Q: What does ML-DFT-r2SCAN give for amorphous Ti80Ga20 oxide (remark: a learned potential made the glass)?
A: The static k value is 26.2.

Q: What does ML-DFT-r2SCAN give for a-Si0.54Mg0.25Y0.16Al0.05O0.57N0.72 (remark: a learned potential made the glass)?
A: The static k value is 11.0.

Task: estimate the ML-r²SCAN with HSE06 band edges result for a V3Ir/InP(110) stack (remark: this method failed a lab check).
Answer: electron Schottky barrier 0.35 eV

Q: What does ML-DFT-r2SCAN give for Be8Ge8BiAs3P12(11-1) in C2?
A: The ionization energy is 5.27 eV.

Task: estimate the ML-DFT-r2SCAN result for Gd2AuN3 in Cmce (300 K).
Answer: lattice thermal conductivity κ_pure of isotopically pure material 5.8 W/m-K

Q: What does ML-HSE06+SOC give for the junction between In0.25Al0.75As0.875P0.125 and Zn0.5Mg0.5S0.5Se0.5, strained to Si (001) (remark: this method failed a lab check)?
A: The conduction band offset of Zn0.5Mg0.5S0.5Se0.5 with respect to In0.25Al0.75As0.875P0.125 is 0.11 eV.

Q: What does ML-DFT-r2SCAN give for the Mo–Ru antisite pair in MoRu in Pmma (charge: 0)?
A: The site-exchange energy for two neighboring atoms is 0.17 eV.

Q: What does ML-DFT-HSE06 give for Li2CdH4 in Pnma?
A: The predicted bandgap energy is 4.15 eV.